1. cubic NaSbF₆ (sodium hexafluoroantimonate) (space group Fm3̄m), (110) facet: ML-DFT-r2SCAN surface energy 0.19 J/m2
2. monoclinic HfBiBr₇ (space group P2₁/c): ML-r²SCAN+rVV10 estimated bandgap energy 3.21 eV
3. TiGe₂ contact to InAlAs₂ (110): ML-DFT-r2SCAN energy per unit interface area 1.02 J/m2
4. NbSi₂ contact to AlGaAs₂ (001): ML-DFT-r2SCAN energy per unit interface area 1.53 J/m2
5. SnBi (space group I-4m2): ML-r²SCAN+rVV10 ΔH_f 0.11 eV per atom
6. monolayer MoSe2 on Mg(0001): ML-r²SCAN+rVV10 with HSE06 band edges (remark: this method failed a lab check) n-type SBH 0.54 eV
7. rhombohedral Sr₃(PO₄)₂ (strontium phosphate) (space group R3̄m), O monovacancy (V_O), in the growth limit that most favours this defect: ML-r²SCAN with HSE06 band edges (remark: further charges may be stable) defect formation energy at mid-gap 1.04 eV
8. orthorhombic LiAlCl₄ (lithium tetrachloroaluminate) (space group Pbcn): ML-DFT-r2SCAN m_e* 0.53 m_e